Surrogate-model predictions for known or invented materials (not simulated directly).

glassy Hf19Se59S22 (at.%) by ML-r2SCAN with HSE06's shift (remark: a learned potential made the glass; this method failed a lab check) → predicted optical band gap (Tauc) 1.70 eV
HgMo3Se6 in C2/m by ML-HSE06 hybrid DFT → ε∞ 12.8
LiBiBr3 in P63/mmc by ML-HSE06 hybrid DFT → ε∞ 4.67
BaCu2GeS2Se2 in No. 5 by ML-r2SCAN+rVV10 → enthalpy of formation -0.87 eV per atom
ML h-BN on a Mg(10-10) electrode by ML-r2SCAN+rVV10 → work per unit area to rigidly separate the interface 0.20 J m⁻²
AlNb2N (aluminum niobium nitride) in No. 139, (001) surface plane by ML-r2SCAN meta-GGA → surface energy σ 1.68 J m⁻²
Cs2LaUSe4 (cesium lanthanum uranium selenide) in No. 10 by ML-r2SCAN+rVV10 → effective mass of electrons 0.48 mₑ
W2B on AlSb(110) by ML-r2SCAN meta-GGA → γ_int 1.83 J m⁻²
Fe4Rh3Pt intermetallic in No. 139 by ML-r2SCAN meta-GGA → plasma energy ħω_p 5.05 eV
ML WSe2 on a Ti2CCl2 electrode by ML-r2SCAN+rVV10 → work per unit area to rigidly separate the interface 0.29 J m⁻²
Co3Ni2Ga3 in Pm by ML-r2SCAN meta-GGA → enthalpy of formation -0.19 eV per atom
BaCaO2 in Fd-3m, (100) surface by ML-r2SCAN+rVV10 → IP 3.38 eV